Estimates, from a fitted model

Columns: ML-estimated Young modulus [GPa]; ML-estimated atomic volume [Å³]; ML-estimated melting point [kelvins]; ML-estimated formation enthalpy [eV/atom]
MgZr2S (P63/mmc), 131 20 1800 -1.00
Ti0.9C0.1 (P63/mmc), 157 16.2 1800 -0.26
Ba3RhF3N3, 76 18.1 1300 -2.02
AlSbIr, 127 19.1 1700 -0.57
Ta2CS, 248 13.8 2500 -0.89
Ta0.17V0.83C, 471 9.6 3000 -0.58
OsK4Ge8O20, 92 14.3 1300 -1.94
Ge0.98Sb0.02, 104 23 920 0.00
SbS, 37.5 25 870 -0.27
TiTa0.04Nb3.96CBr4, 80 20 1500 -0.94
HfSbIr, 196 20 2300 -1.02
CuBaSe2, 54 26 1300 -1.24
VDy4CsS9, 65 24 1600 -1.95
PbTiNi2 (Fm-3m), 97 14.7 1500 -0.28
Ti4Fe3CaO12, 243 10.4 1800 -2.78
Ni14Fe5, 221 11.2 1700 -0.10
AuTa2C, 236 14.4 2400 -0.43
Si3Co2Sc3, 208 15.7 1900 -0.86
NbHo3S7, 100 20 1800 -1.92
Ho2NdNbO7 (Cmcm), 197 13.4 2300 -3.63
Ag3OC, 49.6 15.1 980 0.10
CaGe4Si3Hg, 97 21 890 -0.15
Fe1.6PRu0.4, 252 11.5 1500 -0.49
BaP4O11, 61 13.5 1000 -2.64